Estimates for ideal, clean interfaces

formula & theory & remark & work of separation [J/m²] \\
\hline
anti-anatase-type Mo$_2$N(100) with a Cu(001) overlayer & surrogate r2SCAN+rVV10 & this method has passed no lab check, and failed one on pairs that react & 2.96 \\
valentinite-type Sb$_2$O$_3$(100) with a Ru(0001) overlayer & surrogate r2SCAN+rVV10 & this method failed a lab check: a work of adhesion's change between two substrates & 0.84 \\
film of orthorhombic Cu$_3$Al(100) on cubic GaN(110) & surrogate r2SCAN+rVV10 & this method failed a lab check: work of separation & 2.15 \\
film of hexagonal ThNi$_2$(0001) on cubic GaAs(111)A & surrogate r2SCAN+rVV10 & this method failed a lab check: work of separation & 2.68 \\